Machine-learning estimates, not calculations

Within ML-estimated r2SCAN+rVV10, Fm-3m Pd(110) on Pm-3m RuAl(111) is found to have an interface separation energy of 4.66 J m⁻².
Within ML-estimated r2SCAN+rVV10, P63/mmc Ta3AlC2(0001) on P2/c InTaO4(110) (remark: this method failed a lab check: work of separation) is found to have an interface separation energy of 2.67 J m⁻².